Estimates for ideal, clean interfaces

ML-r2SCAN+rVV10 predicts that the tetragonal CoPt(001)/ε-GaSe(0001) interface (remark: this method failed a lab check: work of separation) has an interface separation energy of 0.89 J m⁻². ML-r2SCAN+rVV10 predicts that the cubic YB₁₂(100)/hexagonal ZnO(101̄0) interface (remark: this method failed a lab check: work of separation) has an interface separation energy of 2.32 J m⁻². ML-r2SCAN+rVV10 predicts that the ζ-Fe2N-type W₂C(101)/antifluorite Ir₂P(111) interface has an interface separation energy of 4.42 J m⁻². ML-r2SCAN+rVV10 predicts that the tetragonal Pd₄Se(001)/hcp Er(0001) interface has an interface separation energy of 4.55 J m⁻². ML-r2SCAN+rVV10 predicts that the B2 YbIn(100)/hexagonal WC(112̄0) interface has an interface separation energy of 2.68 J m⁻². ML-r2SCAN+rVV10 predicts that the rhombohedral Y₂C(0001)/rhombohedral RbLaO₂(0001) interface (remark: this method failed a lab check: work of separation) has an interface separation energy of 0.27 J m⁻². ML-r2SCAN+rVV10 gives the pyroxene-type BiGaO₃(010)/tetragonal ZnGa₂S₄(100) interface an interface separation energy of 0.3 J m⁻². ML-r2SCAN+rVV10 predicts that P-31m CaSb2O6(11-20) on R-3c Fe2O3(0001) has an interface separation energy of 1.26 J m⁻². ML-r2SCAN+rVV10 gives the orthorhombic Ta₅B₆(010)/cubic TiW(100) [bcc (100)] interface an interface separation energy of 5.41 J m⁻². ML-r2SCAN+rVV10 predicts that the tetragonal TiH₂(101)/TiO₂(101) (P4₂/mnm) interface (remark: this method failed a lab check: work of separation) has an interface separation energy of 1.76 J m⁻². ML-r2SCAN+rVV10 predicts that Fe(110) on a V-terminated 211 MAX-type V₂AlC(0001) substrate (remark: this method has passed no lab check, and failed one on pairs that react) has a work of interfacial separation per unit area of 5.37 J m⁻². ML-r2SCAN+rVV10 gives the cubic ZrRu(100)/scheelite HfGeO₄(001) interface (remark: this method failed a lab check: work of separation) an interface separation energy of 3.23 J m⁻².